Q: What does ML-PBEsol give for FeNb3Se10 (space group Pm)?
A: The bulk resistivity at room temperature is 163 uOhm cm.

Task: estimate the ML-HSE06 result for the (311̄) facet of Ca₂Ge₃O₈ (space group C2/m, monoclinic) (from the bulk band edges).
Answer: E_vac − E_VBM 7.96 eV

Task: estimate the ML-r²SCAN result for Pt and Sc on each other's sites in ScPt₂Sn (space group P3̄m1, trigonal) (charge: 0).
Answer: total energy change on exchanging the positions of two nearby atoms 2.87 eV

Task: estimate the ML-r²SCAN+rVV10 result for GaSi₂Sb₃Se₁₀ (space group P1̄, triclinic).
Answer: ΔHf -0.41 eV per atom

Q: What does ML-r²SCAN+rVV10 with HSE06 band edges give for the cubic Cu (110)/cubic PbS (100) interface (remark: this method failed a lab check)?
A: The n-SBH is -0.21 eV.

Q: What does ML-r²SCAN+rVV10 give for a-Si₀.₇₁Sr₀.₁₇Ta₀.₀₉B₀.₀₃O₁.₈₆ (remark: a learned potential made the glass)?
A: The formation energy per atom is -3.03 eV per atom.

Task: estimate the ML-r²SCAN result for NbPd3 on O-terminated diamond(001).
Answer: γ_int -1.63 J/m2

Q: What does ML-r²SCAN give for amorphous Ni65Ir19Ta16 (remark: a learned potential made the glass)?
A: The formation energy per atom is -0.08 eV per atom.

Task: estimate the ML-HSE06 result for HfInSiAgS6 (space group I4/mmm).
Answer: estimated Eg 1.75 eV

Q: What does ML-r²SCAN with HSE06's shift give for a-Al₀.₄₄Ga₀.₂₃W₀.₂₃Mg₀.₁O₁.₇₉₅ (remark: a learned potential made the glass; this method failed a lab check)?
A: The estimated Tauc-plot optical bandgap is 4.39 eV.

Task: estimate the ML-r²SCAN+rVV10 with HSE06 band edges result for the tetragonal Mn₂Au (110)/orthorhombic MgTe₂O₅ (010) interface (remark: this method failed a lab check).
Answer: n-SBH 1.77 eV

Task: estimate the ML-r²SCAN result for NdRuSi₃ (space group I4mm, tetragonal).
Answer: plasma frequency 4.34 eV